Estimates from a network trained on simulations for real and hypothetical materials (not calculations)

the GaAs₀.₆₂₅P₀.₃₇₅–Ge heterointerface on a (110) Si substrate was studied in ML-HSE06 + spin-orbit coupling (remark: this method failed a lab check), where its conduction band discontinuity ΔE_c (positive if higher in Ge) equals -0.29 eV.
In0.6875Ga0.3125Sb/AlSb on InSb(110) was studied in ML-HSE06 + spin-orbit coupling (remark: this method failed a lab check), where its conduction band discontinuity ΔE_c (positive if higher in AlSb) equals 0.77 eV.
Within ML-HSE06 + spin-orbit coupling, ZnTe/In0.6875Al0.3125As on ZnTe(001) (remark: this method failed a lab check) is found to have a conduction band discontinuity ΔE_c (positive if higher in In₀.₆₈₇₅Al₀.₃₁₂₅As) of -1.17 eV.
the GaAs₀.₃₁₂₅Sb₀.₆₈₇₅–In₀.₉₃₇₅Al₀.₀₆₂₅P heterointerface on a (001) AlAs substrate was studied in ML-HSE06 + spin-orbit coupling (remark: this method failed a lab check), where its conduction band discontinuity ΔE_c (positive if higher in In₀.₉₃₇₅Al₀.₀₆₂₅P) equals -0.25 eV.
the Al₀.₅Ga₀.₅As–In₀.₂₅Ga₀.₇₅As₀.₇₅P₀.₂₅ heterointerface on a (001) GaAs₀.₆₂₅Sb₀.₃₇₅ substrate was studied in ML-HSE06 + spin-orbit coupling (remark: this method failed a lab check), where its conduction band discontinuity ΔE_c (positive if higher in In₀.₂₅Ga₀.₇₅As₀.₇₅P₀.₂₅) equals -0.52 eV.
In0.3125Ga0.6875As0.75Sb0.25/GaAs0.0625Sb0.9375 on In0.25Ga0.75As(001) was studied in ML-HSE06 + spin-orbit coupling (remark: this method failed a lab check), where its conduction band discontinuity ΔE_c (positive if higher in GaAs₀.₀₆₂₅Sb₀.₉₃₇₅) equals 0.55 eV.
Al0.9375Ga0.0625As/In0.125Al0.4375Ga0.4375P on AlP(001) was studied in ML-HSE06 + spin-orbit coupling (remark: this method failed a lab check), where its conduction band discontinuity ΔE_c (positive if higher in In₀.₁₂₅Al₀.₄₃₇₅Ga₀.₄₃₇₅P) equals 0.17 eV.
the GaSb–GaAs₀.₁₂₅Sb₀.₈₇₅ heterointerface on a (001) InP substrate was studied in ML-HSE06 + spin-orbit coupling (remark: this method failed a lab check), where its conduction band discontinuity ΔE_c (positive if higher in GaAs₀.₁₂₅Sb₀.₈₇₅) equals -0.11 eV.
the In₀.₈₁₂₅Al₀.₁₈₇₅As–In₀.₀₆₂₅Al₀.₉₃₇₅As₀.₄₃₇₅Sb₀.₅₆₂₅ heterointerface on a (001) GaP substrate was studied in ML-HSE06 + spin-orbit coupling (remark: this method failed a lab check), where its conduction band discontinuity ΔE_c (positive if higher in In₀.₀₆₂₅Al₀.₉₃₇₅As₀.₄₃₇₅Sb₀.₅₆₂₅) equals 0.15 eV.
Within ML-HSE06 + spin-orbit coupling, the GaAs₀.₈₇₅Sb₀.₁₂₅–Al₀.₆₈₇₅Ga₀.₃₁₂₅As₀.₅₆₂₅P₀.₄₃₇₅ heterointerface on a (001) InP substrate (remark: this method failed a lab check) is found to have a conduction band discontinuity ΔE_c (positive if higher in Al₀.₆₈₇₅Ga₀.₃₁₂₅As₀.₅₆₂₅P₀.₄₃₇₅) of 0.31 eV.
the In₀.₅₆₂₅Ga₀.₄₃₇₅As–In₀.₄₃₇₅Ga₀.₅₆₂₅As₀.₇₅Sb₀.₂₅ heterointerface on a (110) InP substrate was studied in ML-HSE06 + spin-orbit coupling (remark: this method failed a lab check), where its conduction band discontinuity ΔE_c (positive if higher in In₀.₄₃₇₅Ga₀.₅₆₂₅As₀.₇₅Sb₀.₂₅) equals 0.15 eV.
Within ML-HSE06 + spin-orbit coupling, In0.5Ga0.5As/In0.6875Al0.3125As on AlAs0.625P0.375(001) (remark: this method failed a lab check) is found to have a conduction band discontinuity ΔE_c (positive if higher in In₀.₆₈₇₅Al₀.₃₁₂₅As) of 0.16 eV.
Within ML-HSE06 + spin-orbit coupling, the ZnSe₀.₈₇₅Te₀.₁₂₅–Hg₀.₅Zn₀.₅S₀.₃₁₂₅Se₀.₆₈₇₅ heterointerface on a (001) Si₀.₅Ge₀.₅ substrate (remark: this method failed a lab check) is found to have a conduction band discontinuity ΔE_c (positive if higher in Hg₀.₅Zn₀.₅S₀.₃₁₂₅Se₀.₆₈₇₅) of -1.10 eV.
the In₀.₇₅Al₀.₁₈₇₅Ga₀.₀₆₂₅As₀.₆₂₅Sb₀.₃₇₅–In₀.₁₈₇₅Al₀.₈₁₂₅As₀.₂₅Sb₀.₇₅ heterointerface on a (001) AlSb substrate was studied in ML-HSE06 + spin-orbit coupling (remark: this method failed a lab check), where its conduction band discontinuity ΔE_c (positive if higher in In₀.₁₈₇₅Al₀.₈₁₂₅As₀.₂₅Sb₀.₇₅) equals 0.97 eV.
Within ML-HSE06 + spin-orbit coupling, the In₀.₃₁₂₅Al₀.₆₈₇₅As–Si₀.₇₁₈₇₅Ge₀.₂₈₁₂₅ heterointerface on a (110) GaAs substrate (remark: this method failed a lab check) is found to have a conduction band discontinuity ΔE_c (positive if higher in Si₀.₇₁₈₇₅Ge₀.₂₈₁₂₅) of -0.29 eV.
the Hg₀.₁₂₅Mg₀.₈₇₅S–In₀.₁₂₅Ga₀.₈₇₅As₀.₆₂₅P₀.₃₇₅ heterointerface on a (110) GaAs substrate was studied in ML-HSE06 + spin-orbit coupling (remark: this method failed a lab check), where its conduction band discontinuity ΔE_c (positive if higher in In₀.₁₂₅Ga₀.₈₇₅As₀.₆₂₅P₀.₃₇₅) equals -0.02 eV.